Estimated by a model fitted to DFT

Pnma IrSi(101) on I4/mmm CaO2(001); ML-predicted r²SCAN+rVV10 (remark: this method failed a lab check: work of separation); work of separation (WoS): 3.81 J m-2
P63/mmc RhTe(10-10) on Fm-3m NaI(110); ML-predicted r²SCAN+rVV10 (remark: this method failed a lab check: work of separation); work of separation (WoS): 0.22 J m-2
scandium(0001) coating on yttrium orthovanadate (110) (zircon structure); ML-predicted r²SCAN+rVV10 (remark: this method failed a lab check: a work of adhesion's change between two substrates); interfacial cleavage energy: 2.49 J m-2
hexagonal Ta4AlC3(0001) grown on hexagonal ZrNi3(0001); ML-predicted r²SCAN+rVV10; work of separation (WoS): 4.73 J m-2
cubic MgRh2O4(100) grown on rhombohedral CuRhO2(01-12); ML-predicted r²SCAN+rVV10; work of separation (WoS): 2.16 J m-2
orthorhombic Ag3Sn(100) grown on tetragonal tantalum arsenide (101); ML-predicted r²SCAN+rVV10; work of separation (WoS): 1.86 J m-2
iron(110) coating on B-terminated yttrium diboride (0001) (aluminium diboride structure); ML-predicted r²SCAN+rVV10 (remark: this method has passed no lab check, and failed one on pairs that react); interfacial cleavage energy: 5.71 J m-2
orthorhombic perovskite SRO(010) grown on hexagonal Zr5Al3C(10-10); ML-predicted r²SCAN+rVV10; work of separation (WoS): 4.39 J m-2
Cmcm BaPdS2(010) on Pmc21 InGaN2(010) [wurtzite (10-10)]; ML-predicted r²SCAN+rVV10; work of separation (WoS): 1.6 J m-2
orthorhombic Y3Ge5(010) grown on NaCl-type erbium arsenide (100); ML-predicted r²SCAN+rVV10; work of separation (WoS): 1.16 J m-2
α-Al(110) grown on orthorhombic calcium titanate (100); ML-predicted r²SCAN+rVV10 (remark: this method failed a lab check: work of separation); work of separation (WoS): 1.55 J m-2
tetragonal manganese dioxide (110) grown on monoclinic gallium oxide (100); ML-predicted r²SCAN+rVV10; work of separation (WoS): 0.89 J m-2
α-Pt2Si(101) grown on α-Nd2S3(101); ML-predicted r²SCAN+rVV10 (remark: this method failed a lab check: work of separation); work of separation (WoS): 1.09 J m-2
Fm-3m Ni(100) on I4/mcm Zr2Si(101); ML-predicted r²SCAN+rVV10; work of separation (WoS): 3.85 J m-2